Estimated by a model fitted to DFT

formula	space group	case	method	remark	result
AlN	-	C replacing N complexed with an interstitial vanadium atom	ML-predicted HSE06	-	E$_{b}$ for C$_{\mathrm{N}}^{-1}$ + vanadium$_{\mathrm{i}}^{0}$ ⇌ (C$_{\mathrm{N}}$-vanadium$_{\mathrm{i}}$)$^{-1}$ (positive if bound) 0.46 eV
ZrSiO4	I41/amd	As on Zr's site next to Ca on Si's site	ML-predicted HSE06	-	E$_{b}$ for As$_{\mathrm{Zr}}^{-1}$ + Ca$_{\mathrm{Si}}^{-2}$ ⇌ (As$_{\mathrm{Zr}}$-Ca$_{\mathrm{Si}}$)$^{-3}$ (positive if bound) 0.11 eV
ZnO	-	Te replacing O complexed with an interstitial N atom (Te$_{\mathrm{O}}$–N$_{\mathrm{i}}$)	ML-HSE06	shallow levels aren't counted	(+3/+2) defect level below the bottom of the conduction band 2.15 eV
ceria (CeO$_{2}$)	-	Cl replacing O complexed with Cl replacing O (ClO–ClO)	ML-estimated HSE06	shallow levels aren't counted	(+4/+2) defect level above the top of the valence band 0.6 eV
monoclinic HfO$_{2}$	-	Mn replacing Hf complexed with an interstitial Cu atom (Mn$_{\mathrm{Hf}}$–Cu$_{\mathrm{i}}$)	ML-predicted HSE06	-	E$_{b}$ for Mn$_{\mathrm{Hf}}^{-2}$ + Cu$_{\mathrm{i}}^{+1}$ ⇌ (Mn$_{\mathrm{Hf}}$-Cu$_{\mathrm{i}}$)$^{-1}$ (positive if bound) 1.3 eV
InP	-	H diffusing interstitially, singly negative	ML-HSE06	-	migration barrier 1.11 eV
diamond cubic Si	Fd-3m	Sb on Si's site next to interstitial Li	surrogate HSE06	-	E$_{b}$ for E$_{F}$ at the VBM (positive if bound) -0.4 eV
ordered Hf$_{0.5}$Zr$_{0.5}$O$_{2}$	#7	La replacing Hf complexed with P replacing Hf (LaHf–PHf), alloy in an ordered configuration	ML-estimated HSE06	-	E$_{b}$ for La$_{\mathrm{Hf}}^{-1}$ + P$_{\mathrm{Hf}}^{-3}$ ⇌ (La$_{\mathrm{Hf}}$-P$_{\mathrm{Hf}}$)$^{-4}$ (positive if bound) 0.07 eV
Ge	Fd-3m	Ta migration by the interstitial mechanism, diamond-cubic, charge +1	ML-r²SCAN	-	migration barrier 1.57 eV
hexagonal BN	-	N-on-B antisite defect complexed with a missing B atom (NB–VB)	estimated HSE06	-	E$_{b}$ for N$_{\mathrm{B}}^{0}$ + v$_{\mathrm{B}}^{-3}$ ⇌ (N$_{\mathrm{B}}$-v$_{\mathrm{B}}$)$^{-3}$ (positive if bound) 0.94 eV
GaN	-	Nb replacing Ga complexed with an interstitial H atom (Nb$_{\mathrm{Ga}}$–H$_{\mathrm{i}}$)	ML-HSE06	-	E$_{b}$ for Nb$_{\mathrm{Ga}}^{+2}$ + H$_{\mathrm{i}}^{+1}$ ⇌ (Nb$_{\mathrm{Ga}}$-H$_{\mathrm{i}}$)$^{+3}$ (positive if bound) -0.67 eV
α-quartz SiO2	P3221	Sc on Si's site next to Zr on Si's site	ML-predicted HSE06	-	E$_{b}$ for neutral pair from neutral constituents (positive if bound) 0.32 eV
A-La$_{2}$O$_{3}$	-	Na replacing La complexed with Si replacing O (NaLa–SiO)	surrogate HSE06	-	E$_{b}$ for Na$_{\mathrm{La}}^{-2}$ + Si$_{\mathrm{O}}^{+6}$ ⇌ (Na$_{\mathrm{La}}$-Si$_{\mathrm{O}}$)$^{+4}$ (positive if bound) 3.24 eV
C	Fd-3m	Co on C's site next to S on C's site	ML-HSE06	shallow levels aren't counted	(+1/0) defect level above the top of the valence band 3.64 eV
3C-SiC	-	B replacing Si complexed with Ga replacing Si (BSi–GaSi)	ML-estimated HSE06	-	E$_{b}$ for B$_{\mathrm{Si}}^{-1}$ + Ga$_{\mathrm{Si}}^{-1}$ ⇌ (B$_{\mathrm{Si}}$-Ga$_{\mathrm{Si}}$)$^{-2}$ (positive if bound) -0.47 eV
sapphire (Al$_{2}$O$_{3}$)	-	Ag replacing Al complexed with an interstitial F atom (Ag$_{\mathrm{Al}}$–F$_{\mathrm{i}}$)	ML-HSE06	-	E$_{b}$ for E$_{F}$ at the VBM (positive if bound) 0.17 eV
InGaZnO$_{4}$	#10	O-on-In antisite defect complexed with Sc replacing Zn (OIn–ScZn), alloy in an ordered configuration	surrogate HSE06	shallow levels aren't counted	(+3/+2) defect level above the top of the valence band 0.14 eV
monoclinic ZrO$_{2}$	#14	N replacing O complexed with an interstitial Na atom (N$_{\mathrm{O}}$–Na$_{\mathrm{i}}$)	ML-estimated HSE06	-	E$_{b}$ for neutral pair from neutral constituents (positive if bound) 3.93 eV
rutile SnO2	P42/mnm	As on O's site next to W on Sn's site	surrogate HSE06	-	E$_{b}$ for E$_{F}$ at midgap (positive if bound) 0.59 eV
GaAs	-	Ti replacing Ga complexed with an interstitial Fe atom (Ti$_{\mathrm{Ga}}$–Fe$_{\mathrm{i}}$)	surrogate HSE06	-	E$_{b}$ for Ti$_{\mathrm{Ga}}^{0}$ + Fe$_{\mathrm{i}}^{+1}$ ⇌ (Ti$_{\mathrm{Ga}}$-Fe$_{\mathrm{i}}$)$^{+1}$ (positive if bound) 0.34 eV
α-SnO	#129	Ti replacing Sn complexed with an interstitial Cl atom (Ti$_{\mathrm{Sn}}$–Cl$_{\mathrm{i}}$)	ML-predicted HSE06	shallow levels aren't counted	(+1/-1) defect level above the top of the valence band 0.47 eV
ZnSe	-	Li replacing Zn complexed with Ni replacing Zn (LiZn–NiZn)	estimated HSE06	-	E$_{b}$ for E$_{F}$ at the CBM (positive if bound) -0.26 eV
zinc-blende ZnS	F-43m	Sn on Zn's site next to a vacancy of S	surrogate HSE06	shallow levels aren't counted	(+2/0) defect level above the top of the valence band 1.88 eV
bixbyite Y$_{2}$O$_{3}$	-	Se diffusing interstitially, doubly negative	ML-predicted HSE06	-	migration barrier 1.59 eV